Surrogate-model predictions

monoclinic hafnium dioxide [P2$_{1}$/c, #14], Y replacing Hf adjacent to As replacing O / surrogate DFT-HSE06 / pairing energy for Fermi level at the host's own trapped hole's level (positive means attraction): 1.32 eV